Learned estimates of DFT results for possibly hypothetical materials (not simulated directly).

Within ML-r2SCAN+rVV10 and r2SCAN, Rb3BiS3 (P213, no. 198) is found to have a maximum energy harvesting figure of merit of 0.0 GPa.
MgZnBeO3 (Cmc21, no. 36) was studied in ML-r²SCAN, where its maximum energy harvesting figure of merit equals 20.6 GPa.
Ag2Ga2SiS6 (Cc, no. 9) was studied in ML-r²SCAN, where its maximum energy harvesting figure of merit equals 0.9 GPa.
Bi7InV24O72 (C2, no. 5) was studied in ML-r²SCAN, where its maximum energy harvesting figure of merit equals 0.8 GPa.
GdCr3(GaO3)4 (R32, no. 155) was studied in ML-r2SCAN+U and HSE06, where its maximum energy harvesting figure of merit equals 3.5 GPa.
Within ML-r²SCAN, K3N3Se (P-6m2, no. 187) is found to have a maximum energy harvesting figure of merit of 0.7 GPa.
SrCdS2 (Cm, no. 8) was studied in ML-r²SCAN, where its maximum energy harvesting figure of merit equals 5.8 GPa.
Sr4Be3Si3O12S (P-43n) was studied in ML-r²SCAN, where its maximum energy harvesting figure of merit equals 1.1 GPa.
Within ML-r²SCAN, BeZnHg2Pb2S6 (I-42d, no. 122) is found to have a maximum energy harvesting figure of merit of 2.5 GPa.
Within ML-r²SCAN, Li4Be3(PO4)3F (P-43n, no. 218) is found to have a maximum energy harvesting figure of merit of 0.2 GPa.
Within ML-r²SCAN, Cu2CaO3 (Cc, no. 9) is found to have a maximum energy harvesting figure of merit of 4.4 GPa.
Within ML-r2SCAN+rVV10 and r2SCAN, potassium thioantimonite (P213, no. 198) is found to have a maximum energy harvesting figure of merit of 0.0 GPa.
Ba3Pb2(AgO3)3Br (C2221, no. 20) was studied in ML-r²SCAN, where its maximum energy harvesting figure of merit equals 0.2 GPa.
Within ML-r2SCAN+U and HSE06, magnesium tantalate (Pmn21, no. 31) is found to have a maximum energy harvesting figure of merit of 27.7 GPa.
CaLaGa3OS6 (P21, no. 4) was studied in ML-r²SCAN, where its maximum energy harvesting figure of merit equals 0.6 GPa.
Within ML-r²SCAN, Be8TeSe7 (F-43m) is found to have a maximum energy harvesting figure of merit of 1.0 GPa.
Ca2Mg2GeSi (P4mm, no. 99) was studied in ML-r²SCAN, where its maximum energy harvesting figure of merit equals 0.0 GPa.
MgMnCr4S8 (F-43m, no. 216) was studied in ML-r2SCAN and HSE06, where its maximum energy harvesting figure of merit equals 0.1 GPa.
SrMg2BiSb (P3m1) was studied in ML-r²SCAN, where its maximum energy harvesting figure of merit equals 0.0 GPa.
Within ML-r²SCAN, LaMoN3 (R3c) is found to have a maximum energy harvesting figure of merit of 51.4 GPa.
Within ML-r²SCAN, Pb2SnGeS4 (I-42m, no. 121) is found to have a maximum energy harvesting figure of merit of 3.4 GPa.
Within ML-r²SCAN, MgCdSe2 (P3m1, no. 156) is found to have a maximum energy harvesting figure of merit of 1.7 GPa.
tricadmium silicate (R3m, no. 160) was studied in ML-r²SCAN, where its maximum energy harvesting figure of merit equals 9.8 GPa.
Within ML-r²SCAN, GaB11N6O9 (Pc, no. 7) is found to have a maximum energy harvesting figure of merit of 1.2 GPa.
Mg2SeTe (P3m1, no. 156) was studied in ML-r²SCAN, where its maximum energy harvesting figure of merit equals 1.7 GPa.
Within ML-r²SCAN, Mg4Zn3In4Si2Se13 (Pmn21, no. 31) is found to have a maximum energy harvesting figure of merit of 0.9 GPa.
Within ML-r2SCAN+U and HSE06, MgMnP2O7 (R32, no. 155) is found to have a maximum energy harvesting figure of merit of 1.4 GPa.
Within ML-r2SCAN+rVV10 and r2SCAN, MgSnAsN (Cc, no. 9) is found to have a maximum energy harvesting figure of merit of 1.6 GPa.
Within ML-r²SCAN, La3AlCrS7 (P63, no. 173) is found to have a maximum energy harvesting figure of merit of 5.7 GPa.
SrMgO2 (P3121, no. 152) was studied in ML-r²SCAN, where its maximum energy harvesting figure of merit equals 16.2 GPa.
Sr3Zn4PdF16 (I4mm, no. 107) was studied in ML-PBEsol+U, where its maximum energy harvesting figure of merit equals 0.4 GPa.
Within ML-r2SCAN+rVV10 and r2SCAN, Ge3AsSe4Br (P63mc, no. 186) is found to have a maximum energy harvesting figure of merit of 0.1 GPa.